{"compound": "CHf7O16", "space_group": "P1, #1", "system": "at T = 300 K", "method": "ML-DFT-r2SCAN", "median speed (heat carriers) [km/s]": 2.77}
{"compound": "ordered Hg0.5Zn0.5Se", "space_group": "Cm, #8", "system": "at T = 300 K", "method": "ML-r2SCAN+rVV10", "median speed (heat carriers) [km/s]": 1.47}
{"compound": "Lu(OH)2Cl", "space_group": "P63mc", "system": "at 300 K", "method": "ML-r2SCAN+rVV10", "median speed (heat carriers) [km/s]": 2.39}
{"compound": "AsSbSnZn", "space_group": "I212121, #24", "system": "at T = 300 K", "method": "ML-r2SCAN+rVV10", "median speed (heat carriers) [km/s]": 2.08}
{"compound": "CuPtRbS3", "space_group": "P-31m, #162", "system": "at T = 300 K", "method": "ML-r2SCAN+rVV10", "median speed (heat carriers) [km/s]": 2.14}
{"compound": "Fr2NaSb", "space_group": "Fm-3m, #225", "system": "at T = 300 K", "method": "ML-DFT-r2SCAN", "median speed (heat carriers) [km/s]": 1.23}
{"compound": "LaMnNa2S4", "space_group": "I-42m, #121", "system": "at T = 300 K", "method": "ML-DFT-r2SCAN", "median speed (heat carriers) [km/s]": 2.12}
{"compound": "F7InKNiSn", "space_group": "C2/c, #15", "system": "at T = 300 K", "method": "ML-DFT-r2SCAN", "median speed (heat carriers) [km/s]": 1.59}
{"compound": "CeO3Sr", "space_group": "Cmcm, #63", "system": "at T = 300 K", "method": "ML-DFT-r2SCAN", "median speed (heat carriers) [km/s]": 2.81}
{"compound": "Ca3O9Sc4", "space_group": "R3, #146", "system": "at T = 300 K", "method": "ML-DFT-r2SCAN", "median speed (heat carriers) [km/s]": 4.00}
{"compound": "BiEu2InO6", "space_group": "R3, #146", "system": "at T = 300 K", "method": "ML-r2SCAN+U", "median speed (heat carriers) [km/s]": 2.32}
{"compound": "RbPOS2", "space_group": "Immm", "system": "at 300 K", "method": "ML-r2SCAN+rVV10", "median speed (heat carriers) [km/s]": 2.03}